FeCo2Ge3(101) surface in Pnma by ML-DFT (PBEsol) → γ_surf 1.82 J/m^2
K3CI6 in C2/m, (010) surface by ML-DFT (r2SCAN) → γ_surf 0.08 J/m^2